Calculated results with some random noise added

wurtzite GaN (P63mc), one Si atom in place of a host Ga atom and Li on the Ga sublattice side by side by approximate HSE06 => ε(0/-1) − E_V 0.62 eV
cuprite Cu2O, substitutional Cl on the O sublattice next to a H_i interstitial by approximate HSE06 => binding energy in the neutral charge state 1.32 eV
ZrO2 (P42/nmc), F interstitial in charge state -1, tetragonal by approximate r2SCAN (remark: With this defect the whole of the smaller supercell can distort from the tetragonal structure, and fall in r2SCAN by 0.4 eV) => energy barrier for diffusion (excluding formation) (in all three dimensions) 1.5 eV
GaSb (F-43m), Si in interstitial configuration with charge 0, zinc-blende by approximate r2SCAN => diffusion barrier (in all three dimensions) 0.19 eV
La2O3 (P-3m1), Mo migration by the interstitial mechanism, hexagonal, charge +2 by approximate HSE06 (remark: The lowest form's or the saddle's largest moves, in the smaller cell and then in HSE06, add up to over 0.8 Å, so HSE06's value is less sure; If the spin changes on the way, to 2 unpaired electrons, the barrier in r2SCAN could be as low as 2.43 eV; If the spin changes on the way, to 2 unpaired electrons, the barrier in HSE06 could be as low as 2.43 eV) => migration enthalpy (within the (0 0 1) plane) 2.51 eV
2H-MoS2 (P63/mmc), missing sulfur atom by approximate HSE06 => transition level for -1/-2 relative to the VBM 1.47 eV
4H-SiC, P_C-N_i pair by approximate HSE06 => +2/0 thermodynamic level below the CBM 2.15 eV
quartz (SiO2) (P3221), nearest-neighbour pair of the F interstitial and a single Al atom replacing Si by approximate HSE06 (remark: Al_Si–F_i can rearrange into a lower defect; F_i(+1) can rearrange into a lower defect; F_i can rearrange into a lower defect) => binding energy (positive if they attract) (Fermi level at the valence band's top) 0.7 eV
HfO2 (Pca21), Ag migration by the interstitial mechanism, polar orthorhombic, charge +1 by approximate r2SCAN => migration barrier (along [0 0 1]) 1.52 eV
α-Al2O3 (R-3c), C_Al-Si_Al complex by approximate HSE06 => binding energy associated with C_Al(+2) + Si_Al(+1) → C_Al–Si_Al(+3) -0.19 eV
Si (Fd-3m), vacancy-assisted O on Si sites (with V_Si), q = 0, diamond-cubic, unpaired electrons: 2 by approximate r2SCAN (remark: If the spin changes on the way, to 0 unpaired electrons, the barrier in r2SCAN could be as low as 1.97 eV; If the spin changes on the way, to 0 unpaired electrons, the barrier in HSE06 could be as low as 2.16 eV; In r2SCAN, in the smaller cell, this record's own spin lies at only 1.89 eV at the highest saddle of the path with 0 unpaired electrons) => energy barrier for diffusion (excluding formation) (in all three dimensions) 1.97 eV
wurtzite ZnO, extra, interstitial H atom beside a Zn vacancy by approximate HSE06 => binding energy for v_Zn(-2) + H_i(+1) → v_Zn–H_i(-1) 2.65 eV
BAs (F-43m), interstitially diffusing Cr in the 0 charge state, zinc-blende by approximate r2SCAN (remark: At the highest saddle the closed shell isn't the lowest electronic state; If the spin changes on the way, to 4 unpaired electrons, the barrier in r2SCAN could be as low as 1.86 eV; If the spin changes on the way, to 4 unpaired electrons, the barrier in HSE06 could be as low as 1.51 eV; If the spin changes on the way, to 2 unpaired electrons, the barrier in r2SCAN in the smaller cell could be as low as 2.58 eV) => kinetic barrier to long-range diffusion (in all three dimensions) 2.99 eV
2H-WSe2, Re on W's site next to a vacancy of W by approximate HSE06 (remark: the donor level of Re_W is probably too deep) => binding energy (positive if they attract) (Re_W(0) + v_W(-2) → Re_W–v_W(-2)) 1.22 eV
sphalerite ZnSe, V_Zn vacancy beside Li replacing a Zn atom by approximate HSE06 (remark: Li_Zn–v_Zn can rearrange into a lower defect) => neutral binding energy 0.31 eV
diamond, substitutional Al on the C site with Al on the C sublattice as its nearest neighbour by approximate HSE06 => reaction energy gain for Al_C(0) + Al_C(+1) → Al_C–Al_C(+1) 3.07 eV
BN (F-43m), complex of substitutional Be on the B sublattice and Mg substituting for B by approximate HSE06 => binding energy associated with Be_B(-1) + Mg_B(+1) → Be_B–Mg_B(0) 0.56 eV
Si2N2O, -1 state of F interstitial, orthorhombic by approximate r2SCAN => migration energy (along [0 0 1]) 1.29 eV
zinc-blende GaAs (F-43m), As monovacancy and the N-on-As substitution on neighbouring sites by approximate HSE06 (remark: N_As–v_As can rearrange into a lower defect; v_As can rearrange into a lower defect) => binding energy for N_As(0) + v_As(-1) → N_As–v_As(-1) -0.07 eV
wurtzite AlN (P63mc), Ga at a site normally held by Al adjacent to Hf occupying one Al site by approximate HSE06 => E_B (neutral) -0.32 eV
2H-WS2, C on S's site next to a vacancy of S by approximate HSE06 => binding energy for all-neutral constituents 1.26 eV
cubic In2O3, Hf on In's site next to Sn on In's site by approximate HSE06 => stabilization energy of the pair in Hf_In(+1) + Sn_In(+1) → Hf_In–Sn_In(+2) -0.34 eV
HfZrO4 (Pc), nearest-neighbour pair of a vacant O site and an empty Zr lattice site, an ordered alloy by approximate HSE06 (remark: the host may rearrange around v_O–v_Zr(0); v_Zr can rearrange into a lower defect) => reaction energy gain for v_O(+2) + v_Zr(-2) → v_O–v_Zr(0) 2.39 eV
sphalerite-type CdTe, complex of Ga on the Cd site and a H interstitial by approximate HSE06 => equilibrium binding energy at mid-gap -0.19 eV
rhombohedral YOF, interstitially diffusing B, q = +3 by approximate HSE06 (remark: In r2SCAN a form with the displaced host atom further from the guest, or the host further rearranged, lies up to 0.2 eV below the lowest compact form; In r2SCAN the search met a form with two or more host atoms on other elements' sites, 1.2 eV under the path's top) => migration barrier (within the (0 0 1) plane) 1.61 eV
zinc-blende ZnS, H_i defect with a vacancy left by a missing S atom as its nearest neighbour by approximate HSE06 => energy lowering upon pairing, v_S(+2) + H_i(+1) → v_S–H_i(+3) -0.53 eV
zinc-blende GaP (F-43m), Mg atom occupying a Ga site next to a P vacancy by approximate HSE06 => 0/-1 level, VBM-referenced 1.97 eV
zinc-blende InP, H interstitial with the Zn_In substitutional defect as its nearest neighbour by approximate HSE06 => neutral binding energy 2.31 eV
quartz-type GeO2, Si-on-Ge substitution and a single Al atom replacing Ge side by side by approximate HSE06 => binding energy (positive if they attract) (Al_Ge(-1) + Si_Ge(0) → Al_Ge–Si_Ge(-1)) 0.04 eV
InGaAs2, N_As + V_As complex with charge +1, ordered zinc-blende by approximate HSE06 => activation energy for migration (along [1 0 0]) 2.32 eV
LiTaO3, Sb interstitial in charge state +5, rhombohedral by approximate r2SCAN => migration barrier (within the (0 0 1) plane) 4.74 eV
rhombohedral LaAlO3, Ca_La-N_O pair by approximate HSE06 => binding energy for Ca_La(0) + N_O(+4) → Ca_La–N_O(+4) 2.06 eV